# A fitted model's guesses for materials that may not exist (not simulated directly)

When PaYS4 (No. 12) is calculated with ML-r2SCAN+rVV10 (remark: without LO-TO splitting), the maximum zone-center phonon frequency (no LO-TO splitting) is 325 cm⁻¹. We ran ML-HSE06 hybrid DFT on the P self-interstitial in ordered InSb0.5P0.5 (No. 122) (remark: further charges may be stable) and found that its (0/+1) thermodynamic transition level above the valence band edge is 0.5 eV. We ran ML-r2SCAN meta-GGA on CaOs2Ge10 (Cmcm) and found that its bulk modulus B is 107 GPa. We ran ML-r2SCAN meta-GGA on ordered BaSi0.5Ge0.5Ag2Te4 (No. 121) and found that its G-modulus is 14 GPa. We ran ML-r2SCAN meta-GGA on amorphous Al2O3 covered by Pt3V (remark: a learned potential made the glass) and found that its unrelaxed W_sep is 1.6 J m-2. When amorphous Si64Te26Hf10 is calculated with ML-r2SCAN with HSE06's shift (remark: a learned potential made the glass; this method failed a lab check), the predicted Tauc gap is 1.1 eV. We ran an ML model of a learned potential on amorphous As40Se31Ge29 and found that its density (d) is 4.6 g cm⁻³. We ran ML-r2SCAN+rVV10 on Cs14SiH35OsAu7 (No. 99) (remark: without LO-TO splitting) and found that its maximum zone-center phonon frequency (no LO-TO splitting) is 2242 cm⁻¹. We ran ML-r2SCAN+rVV10 on amorphous Lu0.84La0.16O1.5 (remark: a learned potential made the glass) and found that its elastic modulus is 110 GPa. We ran ML-HSE06 hybrid DFT on Nd3Be9Te3IrO25 (No. 14) (remark: 4f levels left out) and found that its predicted band gap is 2.7 eV. When InLiSe2(100) (No. 227) is calculated with ML-r2SCAN meta-GGA, the ionisation energy is 5.7 eV. We ran ML-r2SCAN+U on ordered Cd0.25Mg0.75TiO3 (No. 204) and found that its G-modulus is 117 GPa. We ran ML-HSE06 hybrid DFT on V2TiCaO8 (No. 119) and found that its high-frequency relative permittivity is 4.6. When amorphous Si0.78N0.09H0.13 (2.341 g/cm3) is calculated with ML-r2SCAN meta-GGA (remark: a learned potential made the glass), the static dielectric constant is 16. We ran ML-r2SCAN+rVV10 with HSE06 band edges on a TaAs2(20-1)/MgAl2Se4(0001) stack (remark: this method failed a lab check) and found that its electron Schottky barrier is 1.4 eV. When a Cd(0001)/Ta-ended tungsten carbide-type TaN(10−12) stack is calculated with ML-r2SCAN+rVV10 (remark: this method failed a lab check), the interfacial work of separation is 2.5 J m-2. We ran ML-HSE06 hybrid DFT on BaSb2S6(10-11) (No. 162) (from the bulk band edges) and found that its ionisation energy is 6.8 eV. We ran ML-r2SCAN meta-GGA on amorphous Al49Sn32Ge19 oxide (remark: a learned potential made the glass) and found that its static dielectric constant is 11. When the KTaO3/LaInO3 heterojunction on a (001) PbSnO3 substrate is calculated with an ML model of a dielectric-dependent hybrid + SOC (remark: this method failed a lab check), the VBO (KTaO3 relative to LaInO3) is 0.0 eV. When the interchange of one Hf atom and one Ta atom in TaHf5N6 (No. 12) (charge: 0) is calculated with ML-r2SCAN meta-GGA, the site-exchange energy for two neighboring atoms is -0.3 eV. We ran an ML model of a dielectric-dependent hybrid + SOC on the BiInO3/Ba0.5Pb0.5HfO3 heterojunction on a (001) KNbO3 substrate (remark: this method failed a lab check) and found that its CBO (Ba0.5Pb0.5HfO3 relative to BiInO3) is 0.1 eV. We ran ML-r2SCAN meta-GGA on ScY2Si2 (No. 127) and found that its bulk modulus B is 86 GPa. We ran an ML model of a dielectric-dependent hybrid + SOC on the BaTi0.5Ge0.5O3/Sr0.5Ca0.5Zr0.75Ti0.25O3 heterojunction on a (001) LaScO3 substrate (remark: this method failed a lab check) and found that its CBO (Sr0.5Ca0.5Zr0.75Ti0.25O3 relative to BaTi0.5Ge0.5O3) is 0.3 eV. When amorphous Ta2O5-BaO-Nb2O5 (43.3 mol% Ta2O5 and 6 mol% Nb2O5, balance BaO) is calculated with ML-r2SCAN+rVV10 (remark: a learned potential made the glass), the mass per unit volume is 6.7 g cm⁻³.